## glassy SiO₂–WO₃ (58 mol% SiO₂, 42 mol% WO₃)
ML-r2SCAN with HSE06's shift results
remark: a learned potential made the glass; this method failed a lab check
predicted optical band gap (Tauc): 4.4 eV